Estimates from a network trained on simulations for known or invented materials (not first-principles results).

We ran ML-r2SCAN on monoclinic Ni$_5$Sc$_6$ (C2/m) and found that its L* is 74.2. We ran ML-r2SCAN on cubic Tm$_2$Zn$_5$Co$_{18}$Sn$_{15}$ (Fm$\bar{3}$m) and found that its L* is 74.1.